Estimates, from a fitted model

Columns: ML-estimated band gap [eV]; ML-estimated point of fusion [kelvin]; ML-estimated shear modulus G [GPa]; ML-estimated volume per atom [Å³]; ML-estimated Debye temperature Θ_D [K]
SrNi4O8 is 0.66 1599 42.5 12.3 400
Cs5Rb3Tl2Se24F12 is 1.90 670 8.9 28 150
CoY2O4 is 2.99 2198 64 13.0 460
NaTlP2S6 is 2.60 751 10.5 24 200
Li2As4HgO12 (P21/c) is 3.73 949 31.2 12.5 350
Nd2AgWO6 is 2.85 1787 49.0 13.7 320
RbScN2O7 is 4.49 878 16.1 14.3 310
MnPbO3 is 1.64 1368 54 12.1 330
KSb3PbS6 is 1.65 846 14.0 26 190
Ga0.1TePb0.9 is 0.38 1077 21.7 33 160
K3Bi0.3In0.7S3 is 2.56 1043 10.2 30 200
CrFe(BO3)2 is 2.39 1600 98 8.9 720
RbHfCr2O8 is 2.45 1315 18.7 16.7 270
K2FeGe3Se6.4S1.6 is 1.89 892 10.8 27 180
GaAlNiO4 is 3.88 2054 87 9.8 630
RbY2CuS3.4Se0.6 is 1.96 1550 30.3 24 280